Estimates, from a fitted model

Columns: ML-estimated high-frequency dielectric constant; ML-estimated enthalpy of formation [eV/atom]; ML-estimated Debye temperature [K]; ML-estimated volume per atom [Å³]
Sr0.4Ca0.6O, 3.45 -3.2 527 15.1
Sb2.49B1.51, 15.4 0.07 299 19.9
NiSe2Cl10, 3.98 -0.58 172 27
V2SiNi3Ag16O18, 5.5 -1.0 243 13.4
SrLaGa0.97Sc0.03O4 (space group I4/mmm), 4.08 -3.1 449 13.6
ordered CsBr0.25Cl0.75, 2.66 -2.3 163 37
BaTiN2, 7.0 -1.5 381 16.2
Sc2AsClO4, 3.73 -2.8 376 15.3
TeP, 19.4 0.02 195 26
EuI3, 5.5 -1.5 116 40
Na3Sm4Cd3As3S15, 6.0 -1.2 251 23
ordered InAs0.25P0.75, 9.8 -0.35 285 26
Na3Hf2F11, 1.97 -3.7 321 13.5
Cd2SiS4, 5.3 -0.8 248 23
Mn6Sb3N7, 8.9 -0.24 384 13.0
Cs3P, 6.6 -0.39 108 43